| Compound | Symmetry | Method | Result |
|---|---|---|---|
| C8H5TbO4 | P-1, No. 2 | ML-r²SCAN+rVV10 shifted to the HSE06 gap | refractive index at a wavelength of 589 nm 1.90 |
| MgC2 | P42/mnm | ML-r2SCAN | energy separation between the two highest valence bands 0.034 eV |
| Ca6IrGa2 | P-62m | ML-r2SCAN | ε_2 at 1.25 eV excluding the intraband (Drude) term 28.6 |
| Sc3LuN4 | Cmmm, No. 65 | ML-r2SCAN | Debye velocity 5.65 km/s |
| GaRu2Sc8 | Imm2, No. 44 | ML-r2SCAN | K 82 GPa |
| Ga2NiCaO6 | C2/m, No. 12 | ML-r2SCAN | Young's modulus (Y) 152 GPa |
| WHfBaKO6 | F-43m, No. 216 | ML-r2SCAN | universal anisotropy 0.192 |
| Ca2Mn3Gd | P6/mmm, No. 191 | ML-r2SCAN | ρλ 32.1 ×10⁻¹⁶ Ω m² |